# ML estimates for known or invented materials (not simulated directly)

ML-r2SCAN+rVV10 with HSE06 band edges run on orthorhombic Si₂N₂O(110)/rhombohedral InSe(0001) finished: barrier height for electrons going from InSe to Si₂N₂O = 4.5 eV
ML-r2SCAN+rVV10 with HSE06 band edges run on triclinic Ca₂V₂O₇(101)/rhombohedral BaZrO₃(11-20) finished: barrier height for electrons going from BaZrO₃ to Ca₂V₂O₇ = -1.1 eV
ML-r2SCAN+rVV10 with HSE06 band edges run on PbFCl-type NdOCl(001)/orthorhombic CsPbBr₃(010) (remark: 4f levels left out) finished: barrier height for electrons going from CsPbBr₃ to NdOCl = 2.3 eV
ML-r2SCAN+rVV10 with HSE06 band edges run on monoclinic Sc₂Si₂O₇(010)/hexagonal SrP(10-10) finished: barrier height for electrons going from SrP to Sc₂Si₂O₇ = 0.8 eV
ML-r2SCAN+rVV10 with HSE06 band edges run on hexagonal K₃P(0001)/orthorhombic SiSe₂(100) finished: barrier height for electrons going from SiSe₂ to K₃P = 0.4 eV
ML-r2SCAN+rVV10 with HSE06 band edges run on cubic CdS(110)/orthorhombic MgB₄(001) finished: barrier height for electrons going from MgB₄ to CdS = -0.7 eV
ML-r2SCAN+rVV10 with HSE06 band edges run on rhombohedral NaInS₂(10-14)/hexagonal CdSe(10-10) finished: barrier height for electrons going from CdSe to NaInS₂ = 0.6 eV
ML-r2SCAN+rVV10 with HSE06 band edges run on cubic Li₂S(110)/trigonal SiO₂(10-10), lattice match 2 finished: barrier height for electrons going from SiO₂ to Li₂S = -0.9 eV